# ML estimates for possibly hypothetical materials

With ML-r²SCAN with HSE06 band edges, we obtain for a Co<sub>2</sub>Si contact to Si(111), with segregated Be (remark: this method failed a lab check) an electron barrier of 0.57 eV.

With ML-DFT (r2SCAN), we obtain for Au<sub>28</sub>V<sub>2</sub>AlMn<sub>2</sub>Mg<sub>15</sub> (R3m, rhombohedral) an estimated band gap of 0.00 eV.

With ML-r²SCAN+rVV10, we obtain for Cd<sub>2</sub>SbTe (Pmma, orthorhombic) a shear modulus of 12.3 GPa.

With ML-DFT (r2SCAN), we obtain for Al<sub>2</sub>NiCr (R3m, rhombohedral) a plasma frequency of 2.81 eV.

With ML-HSE06 + spin-orbit coupling, we obtain for AlAs0.8125Sb0.1875/In0.0625Ga0.9375P on GaAs(001) (remark: this method failed a lab check) a hole barrier from the first layer into the second of 0.14 eV.

Calculations on F replacing O in lanthanum oxysulphate (C2/c, monoclinic) (defect formation energy minimized over growth conditions) with ML-r²SCAN with HSE06 band edges (remark: further charges may be stable) yield a formation energy with Fermi level in mid gap of 0.58 eV.

With ML-r²SCAN+rVV10 with HSE06 band edges, we obtain for the Rb vacancy in Rb<sub>3</sub>BAs<sub>2</sub> (C2/c, monoclinic) (remark: further charges may be stable) a transition level above valence band (0/-1) of 0.39 eV.

With ML-DFT (r2SCAN), we obtain for a Co<sub>3</sub>Mo/SiO<sub>2</sub> gate stack (remark: a learned potential made the glass) a unrelaxed work of separation of 1.10 J/m².

With ML-DD-RSH-CAM, we obtain for V on Na's site in Na2CS2 (I4/mmm) (remark: further charges may be stable) a transition level above valence band (+1/0) of 3.41 eV.

Calculations on Ti(0001) deposited on X1 oxyorthosilicate-structured La<sub>2</sub>SiO<sub>5</sub>(−101) with ML-r²SCAN+rVV10 (remark: this method failed a lab check) yield a work of separation of 1.86 J/m².

With ML-DFT (r2SCAN), we obtain for the neutral O vacancy in PtBi<sub>3</sub>Ge<sub>2</sub>O<sub>11</sub> (P222, orthorhombic) (O-rich conditions) a defect formation energy of 0.40 eV.

With ML-r²SCAN with HSE06 band edges, we obtain for ZrW2 on GaN(0001) (remark: this method failed a lab check) an electron barrier of 0.72 eV.

With ML-DFT (r2SCAN), we obtain for URbSbO<sub>6</sub> (Pm-3, cubic) a shear modulus of 56 GPa.

With ML-DFT (r2SCAN), we obtain for ordered Hf<sub>0.75</sub>Zr<sub>0.25</sub>O<sub>2</sub>(11-1) (C2/c, monoclinic) an ionization potential of 6.85 eV.

With ML-DFT (r2SCAN), we obtain for a Mn<sub>3</sub>Cu/SiO<sub>2</sub> gate stack (remark: a learned potential made the glass) a unrelaxed work of separation of 0.70 J/m².

With ML-r²SCAN+rVV10, we obtain for Al3AsP2 (Cc) (at 300 K) an isotopically pure lattice thermal conductivity of 46 W/(m K).

Calculations on amorphous 62Bi<sub>2</sub>O<sub>3</sub>-38La<sub>2</sub>O<sub>3</sub> (mol%) with ML-r²SCAN+rVV10 (remark: a learned potential made the glass) yield a Young's modulus of 47.2 GPa.

With ML-DFT (r2SCAN), we obtain for Al<sub>2</sub>PdTa (P4<sub>2</sub>/mnm, tetragonal) an energy of formation of -0.51 eV per atom.

With ML-r²SCAN+rVV10, we obtain for amorphous 90.1TiO<sub>2</sub>-8.2Nb<sub>2</sub>O<sub>5</sub>-1.6La<sub>2</sub>O<sub>3</sub> (mol%) (remark: a learned potential made the glass) a density of 4.17 g/cm³.

With ML-DFT (r2SCAN), we obtain for amorphous 53SiO<sub>2</sub>-38ZnO-9WO<sub>3</sub> (mol%) (remark: a learned potential made the glass) a static dielectric constant of 6.75.

With ML-DFT (r2SCAN), we obtain for PdMo on amorphous Al2O3 (remark: a learned potential made the glass) a unrelaxed work of separation of 1.31 J/m².

Calculations on Np<sub>2</sub>PdCuS<sub>4</sub> (Cmcm, orthorhombic) with ML-hybrid DFT (HSE06) yield an estimated band gap of 0.00 eV.

With ML-PBEsol+U, we obtain for ordered Sr<sub>0.5</sub>Ca<sub>0.5</sub>FeClO<sub>2</sub> (P2<sub>1</sub>/c, monoclinic) an electronic permittivity of 4.28.

Calculations on amorphous 62Y<sub>2</sub>O<sub>3</sub>-38Ga<sub>2</sub>O<sub>3</sub> (mol%) with ML-DFT (r2SCAN) (remark: a learned potential made the glass) yield an estimated gap with tail states of 3.79 eV.